These calculated values have been blurred a little, so none is exact

* monoclinic hafnium(IV) oxide (P2$_{1}$/c), titanium-for-hafnium substitution next to a native oxygen interstitial (Ti$_\text{Hf}$–O$_\text{i}$): approximate HSE06 transition level (4-/3-) above E$_{v}$ 5.71 eV